Estimated by a model fitted to DFT

| Compound | Theory | W_sep [J m-2] |
|---|---|---|
| tetragonal Dy2O2Te(101) grown on rhombohedral Sb2Te3(0001) | ML-r2SCAN+rVV10 | 0.4 |